compound & symmetry & theory & ε$_{inf}$ \\
\hline
Bi$_{2}$Ca$_{2}$InO$_{9}$Sb & P2$_{1}$/c & ML-r2SCAN & 4.79 \\